Machine-learning estimates for possibly hypothetical materials (not first-principles results):

[ML-r2SCAN meta-GGA] SrIrAl4 [Pmma]: volume = 20.0 Å³/atom